These calculated values have been blurred a little, so none is exact

AlAs, Ru_int carrying total charge +2, zinc-blende / approximate HSE06 (remark: At the highest saddle the closed shell isn't the lowest electronic state; If the spin changes on the way, to 2 unpaired electrons, the barrier in r2SCAN in the smaller cell could be as low as 2.23 eV; If the spin changes on the way, to 4 unpaired electrons, the barrier in r2SCAN could be as low as 2.14 eV; If the spin changes on the way, to 4 unpaired electrons, the barrier in HSE06 could be as low as 2.14 eV) / kinetic barrier to long-range diffusion (in all three dimensions): 1.77 eV
SiO2 (space group P3221), migration of interstitial Ga, α-quartz, charge +3 / approximate r2SCAN / hopping barrier for long-range diffusion (along [0 0 1]): 0.23 eV
Ge, Pt interstitial in the 0 charge state, diamond-cubic / approximate HSE06 / energy barrier for diffusion (excluding formation) (in all three dimensions): 0.54 eV
bixbyite Sc2O3, mobile interstitial Au in charge state +1 / approximate HSE06 / migration barrier (in all three dimensions): 0.6 eV
LaAlO3 (space group R-3c), Hf interstitial in the +4 charge state, rhombohedral / approximate r2SCAN (remark: In r2SCAN a form with the displaced host atom further from the guest, or the host further rearranged, lies up to 0.5 eV below the lowest compact form) / migration barrier (in all three dimensions): 2.72 eV
BeO (space group P63mc), 0 state of Pt interstitial, wurtzite / approximate r2SCAN / long-range migration barrier (within the (0 0 1) plane): 0.92 eV
TiSi2 (space group Fddd), interstitial He atom, C54 / approximate r2SCAN / hopping barrier for long-range diffusion (in all three dimensions): 0.17 eV
ZnS (space group F-43m), substitutional Ni on the Zn sublattice diffusing with a Zn vacancy [-2], zinc-blende, unpaired electrons: 2 / approximate r2SCAN / rate-limiting migration barrier (in all three dimensions): 1.22 eV
LiTaO3, diffusing Sn interstitials, q = +4, rhombohedral / approximate r2SCAN (remark: In r2SCAN the search met a form with two or more host atoms on other elements' sites, 2.0 eV under the path's top) / diffusion barrier (in all three dimensions): 3.82 eV
SiGe (space group F-43m), Ta migration by the interstitial mechanism, ordered zinc-blende, charge 0, unpaired electrons: 1 / approximate HSE06 (remark: If the spin changes on the way, to 3 unpaired electrons, the barrier in r2SCAN could be as low as 2.05 eV; If the spin changes on the way, to 3 unpaired electrons, the barrier in HSE06 could be as low as 2.01 eV) / hopping barrier for long-range diffusion (in all three dimensions): 2.22 eV
zinc-blende ZnTe, N interstitial in charge state -1 / approximate r2SCAN (remark: The final single points moved r2SCAN's barrier by +0.13 eV, so it depends on the k-points, or on which electronic state a run finds) / energy barrier for diffusion (excluding formation) (in all three dimensions): 0.78 eV
4H-SiC, +2 state of the interstitial Pt atom / approximate r2SCAN / activation energy for migration (within the (0 0 1) plane): 1.9 eV